Q: What does ML-DD-RSH-CAM give for an As substitutional on Si (As_{Si}) in MgK2SiS4 (Fddd) (remark: further charges may be stable)?
A: The (+/0) level relative to the valence band maximum is 2.97 eV.

Q: What does ML-r2SCAN with HSE06 band edges give for a Pm substitutional on S (Pm_{S}) in Ba4OS3 (Pmm2) (remark: further charges may be stable; 4f levels left out)?
A: The (+/0) level relative to the valence band maximum is 2.47 eV.

Q: What does ML-r2SCAN with HSE06 band edges give for interstitial Zn in CaZn(CO3)2 (R-3) (remark: further charges may be stable)?
A: The (+/0) level relative to the valence band maximum is 3.99 eV.

Q: What does ML-r2SCAN with HSE06 band edges give for the Cd vacancy (V_{Cd}) in TiCd4Ag8Si3S16 (I-4m2) (remark: further charges may be stable)?
A: The (+/0) level relative to the valence band maximum is 0.05 eV.

Q: What does ML-r2SCAN+rVV10 with HSE06 band edges give for the S vacancy (Vac_{S}) in VAgRb2S4 (Fddd) (remark: further charges may be stable)?
A: The (+/0) level relative to the valence band maximum is 0.94 eV.

Task: estimate the ML-HSE06 result for antisite La on the S sublattice (La_{S}) in TiBeLa3S7 (P63) (remark: further charges may be stable).
Answer: (+/0) level relative to the valence band maximum 1.22 eV

Task: estimate the ML-DD-RSH-CAM result for a native O interstitial (O_{i}) in Zr4HfThGe2O16 (P2) (remark: further charges may be stable).
Answer: (+/0) level relative to the valence band maximum 1.99 eV

Q: What does ML-r2SCAN+rVV10 with HSE06 band edges give for the As vacancy (V_{As}) in Cd3Si3Sb2As4 (P2/c) (remark: further charges may be stable)?
A: The (+/0) level relative to the valence band maximum is 0.31 eV.

Task: estimate the ML-HSE06 result for antisite Cd on the As sublattice (Cd_{As}) in ordered Cd0.5Zn0.5As2 (Cc) (remark: further charges may be stable).
Answer: (+/0) level relative to the valence band maximum 0.84 eV

Task: estimate the ML-DD-RSH-CAM result for a native Hf interstitial (Hf_{i}) in TiHf2Se6 (C2/m) (remark: further charges may be stable).
Answer: (+/0) level relative to the valence band maximum 0.85 eV

Q: What does ML-DD-RSH-CAM give for an O substitutional on P (O_{P}) in Zn7P10 (Fdd2) (remark: further charges may be stable)?
A: The (+/0) level relative to the valence band maximum is 1.64 eV.

Q: What does ML-DD-RSH-CAM give for antisite Cd on the Se sublattice (Cd_{Se}) in SnCdSe3 (C2221) (remark: further charges may be stable)?
A: The (+/0) level relative to the valence band maximum is 1.47 eV.

Q: What does ML-HSE06 give for a native P interstitial (P_{i}) in AlSr3P3 (P21/c) (remark: further charges may be stable)?
A: The (+/0) level relative to the valence band maximum is 0.69 eV.

Q: What does ML-HSE06 give for the Se vacancy (V_{Se}) in 4M-YSeF (remark: further charges may be stable)?
A: The (+/0) level relative to the valence band maximum is 2.67 eV.

Task: estimate the ML-r2SCAN with HSE06 band edges result for a N substitutional on O (N_{O}) in ordered Ge0.5Si0.5O2 (P3121) (remark: further charges may be stable).
Answer: (+/0) level relative to the valence band maximum 1.39 eV

Task: estimate the ML-r2SCAN+rVV10 with HSE06 band edges result for interstitial Cs in Cs3BSb2 (C2/c) (remark: further charges may be stable).
Answer: (+/0) level relative to the valence band maximum 1.70 eV